RaSr₂MgBe₃WO₁₀ in No. 2; ML-r2SCAN; static k value: 16.8
K₇NbS₂O₄ in No. 126; ML-HSE06; static k value: 7.9
In₂SiSe in No. 122; ML-r2SCAN and r2SCAN+rVV10; static k value: 15.1
RbZnCl₃ (rubidium zinc chloride) in No. 63; ML-r2SCAN; static k value: 6.9